These calculated values have been blurred a little, so none is exact

Within approximate DFT-HSE06, La on Al's site next to La on Al's site in α-Al2O3 (R-3c) is found to have a (+1/0) donor level below the conduction band of 7.05 eV.